Estimates for ideal, clean interfaces

{"formula": "I4/mmm MoSi2(001) with a R-3m Bi3Se4(0001) overlayer", "xc": "estimated r²SCAN+rVV10", "work of separation [J/m²]": 0.97}